Estimates, from a fitted model

For each compound: ML-estimated fundamental gap [electron-volts]; ML-estimated formation enthalpy per atom [eV atom⁻¹]; ML-estimated melting point T_m [kelvins]
Sr<sub>1.4</sub>Ca<sub>0.6</sub>AsI 2.2, -1.65, 1600
PtSeS 0.9, -0.38, 1200
P<sub>2</sub>SO<sub>6</sub> 6.5, -1.89, 530
NaSnSb 0.38, -0.29, 790
Sn0.72Pb0.28S0.92 1.1, -0.51, 1000
Na<sub>0.94</sub>Ag<sub>0.06</sub>FeMo<sub>2</sub>O<sub>8</sub> (P-1, No. 2) 2.1, -1.94, 1200
CaBiISe<sub>2</sub> 1.1, -1.12, 1100
AlSe 2.3, -0.98, 1400
B<sub>0.9</sub>Al<sub>0.1</sub>As 1.8, -0.15, 1800
Rb<sub>2</sub>Ga<sub>3</sub>CuSe<sub>6</sub> 1.7, -0.96, 1100
RbPAg<sub>2</sub>S<sub>4</sub> 3.0, -0.60, 970
Ba<sub>0.015</sub>Hg<sub>0.735</sub>In<sub>2.1</sub>Ag<sub>0.2</sub>Te<sub>4</sub> 0.76, -0.36, 940
Ba<sub>0.51</sub>Sr<sub>0.49</sub>Si<sub>2</sub> 1.2, -0.46, 1400
Hg7.5As4Cl5.9F0.1 1.8, -0.48, 590
YbGaO<sub>3</sub> 3.9, -3.05, 2200
FeI2.4Cl0.6O9 2.4, -0.49, 670
Ba<sub>0.9</sub>Cd<sub>0.1</sub>AsS<sub>3</sub> 2.6, -1.10, 1000
Cu0.8Ag0.2PS 1.3, -0.27, 1000
Cr0.15Mo0.85O2 (P42/mnm) 0.9, -2.09, 1800
B<sub>4</sub>N<sub>0.1</sub>C<sub>0.9</sub> 1.8, -0.15, 2500
La<sub>5</sub>Cu<sub>6.33</sub>P<sub>0.7</sub>S<sub>6.3</sub>O<sub>4</sub> 2.2, -1.97, 1600
FeCoHgTeS<sub>2</sub> 0.72, -0.37, 1100
Sr<sub>2</sub>Eu<sub>6</sub>FePSe<sub>15</sub> 1.1, -1.61, 1400
RbInTe<sub>2</sub> 1.9, -0.81, 1000